* Ca3ZnO4 in R-3m: ML-r²SCAN (remark: without LO-TO splitting) highest-frequency Γ mode without LO–TO splitting 544 1/cm
* Fe2MoO6 in C2/c: ML-r²SCAN+U+rVV10 (remark: without LO-TO splitting) highest-frequency Γ mode without LO–TO splitting 916 1/cm
* ZrGaAg6 in P2/m: ML-r²SCAN (remark: without LO-TO splitting) highest-frequency Γ mode without LO–TO splitting 201 1/cm
* Ag2BiGaSe4 in I-4: ML-r²SCAN+rVV10 (remark: without LO-TO splitting) highest-frequency Γ mode without LO–TO splitting 230 1/cm
* orthorhombic KMoReO7 in Cmc21, No. 36: ML-r²SCAN+U (remark: without LO-TO splitting) highest-frequency Γ mode without LO–TO splitting 1041 1/cm
* monoclinic AlGa3B8N12 in P21, No. 4: ML-r²SCAN (remark: without LO-TO splitting) highest-frequency Γ mode without LO–TO splitting 1203 1/cm
* monoclinic Zr3TeO8 in P21, No. 4: ML-r²SCAN (remark: without LO-TO splitting) highest-frequency Γ mode without LO–TO splitting 782 1/cm
* monoclinic BiCrO4F in C2/m, No. 12: ML-r²SCAN+U (remark: without LO-TO splitting) highest-frequency Γ mode without LO–TO splitting 975 1/cm
* cubic Ho9V4Cr3As8O48 in P-43m, No. 215: ML-r²SCAN+U (remark: without LO-TO splitting) highest-frequency Γ mode without LO–TO splitting 888 1/cm
* SrGa2Br6Cl2 in P2/c: ML-r²SCAN+rVV10 (remark: without LO-TO splitting) highest-frequency Γ mode without LO–TO splitting 344 1/cm
* trigonal ScGa18CoAs4 in P3, No. 143: ML-r²SCAN (remark: without LO-TO splitting) highest-frequency Γ mode without LO–TO splitting 262 1/cm
* CuMgV2O7 in Cc: ML-r²SCAN+U (remark: without LO-TO splitting) highest-frequency Γ mode without LO–TO splitting 981 1/cm
* orthorhombic Mg3BeTe4 in Pmn21, No. 31: ML-r²SCAN+rVV10 (remark: without LO-TO splitting) highest-frequency Γ mode without LO–TO splitting 395 1/cm
* NiHf2O5 in Cc: ML-r²SCAN+U (remark: without LO-TO splitting) highest-frequency Γ mode without LO–TO splitting 752 1/cm
* orthorhombic TiNiP in Pnma, No. 62: ML-r²SCAN (remark: without LO-TO splitting) highest-frequency Γ mode without LO–TO splitting 412 1/cm
* tetragonal Mg2Mn2ZnSe5 in I-4m2, No. 119: ML-r²SCAN+rVV10 (remark: without LO-TO splitting) highest-frequency Γ mode without LO–TO splitting 309 1/cm